Estimates, from a fitted model

The ML-estimated Poisson's ratio of Ti₃InCN at room temperature is 0.26.